Task: estimate the ML model of a dielectric-dependent hybrid + spin-orbit coupling result for the BiScO3–LaGa0.75Sc0.25O3 heterointerface, pseudomorphic on BaSnO3(001) (remark: this method failed a lab check).
Answer: hole barrier from the first layer into the second 0.64 eV

Q: What does an ML model of a dielectric-dependent hybrid + spin-orbit coupling give for the β-Al1.25In0.25Ga0.5O3–β-(Al0.625Ga0.375)2O3 heterointerface, pseudomorphic on β-Al0.75Ga1.25O3(010) (remark: this method failed a lab check)?
A: The hole barrier from the first layer into the second is -0.07 eV.

Q: What does an ML model of a dielectric-dependent hybrid + spin-orbit coupling give for the La0.5Y0.5ScO3–Sr0.5Ca0.5Sn0.5Ti0.5O3 heterointerface, pseudomorphic on Ba0.5Pb0.5TiO3(001) (remark: this method failed a lab check)?
A: The hole barrier from the first layer into the second is 0.43 eV.

Q: What does an ML model of a dielectric-dependent hybrid + spin-orbit coupling give for the La0.5Y0.5Al0.5Sc0.5O3–YScO3 heterointerface, pseudomorphic on LaGaO3(001) (remark: this method failed a lab check)?
A: The hole barrier from the first layer into the second is -0.11 eV.

Q: What does an ML model of a dielectric-dependent hybrid + spin-orbit coupling give for the AgNbO3–Sr0.5Pb0.5SnO3 heterointerface, pseudomorphic on KTaO3(001) (remark: this method failed a lab check)?
A: The hole barrier from the first layer into the second is 0.20 eV.

Q: What does an ML model of a dielectric-dependent hybrid + spin-orbit coupling give for β-Ga2O3/β-Al0.25Ga1.75O3 on β-Ga2O3(010) (remark: this method failed a lab check)?
A: The hole barrier from the first layer into the second is -0.03 eV.

Task: estimate the ML model of a dielectric-dependent hybrid + spin-orbit coupling result for BaSnO3/KTa0.5Sb0.5O3 on Sr0.5Pb0.5Hf0.5Sn0.5O3(001) (remark: this method failed a lab check).
Answer: hole barrier from the first layer into the second -0.18 eV

Task: estimate the ML model of a dielectric-dependent hybrid + spin-orbit coupling result for Sr0.5Pb0.5HfO3/KTaO3 on SrZrO3(001) (remark: this method failed a lab check).
Answer: hole barrier from the first layer into the second 0.67 eV

Q: What does an ML model of a dielectric-dependent hybrid + spin-orbit coupling give for the β-(In0.25Ga0.75)2O3–β-Al0.5In0.25Ga1.25O3 heterointerface, pseudomorphic on β-Al1.25In0.25Ga0.5O3(001) (remark: this method failed a lab check)?
A: The hole barrier from the first layer into the second is 0.08 eV.

Task: estimate the ML model of a dielectric-dependent hybrid + spin-orbit coupling result for the β-AlGaO3–β-(Al0.75In0.25)2O3 heterointerface, pseudomorphic on β-Ga2O3(010) (remark: this method failed a lab check).
Answer: hole barrier from the first layer into the second 0.24 eV

Q: What does an ML model of a dielectric-dependent hybrid + spin-orbit coupling give for the KTa0.5Nb0.5O3–BiLuO3 heterointerface, pseudomorphic on GdScO3(001) (remark: this method failed a lab check)?
A: The hole barrier from the first layer into the second is -1.11 eV.

Task: estimate the ML model of a dielectric-dependent hybrid + spin-orbit coupling result for the Ba0.5Ca0.5TiO3–LaAl0.5Sc0.5O3 heterointerface, pseudomorphic on Ba0.5Sr0.5TiO3(001) (remark: this method failed a lab check).
Answer: hole barrier from the first layer into the second 0.25 eV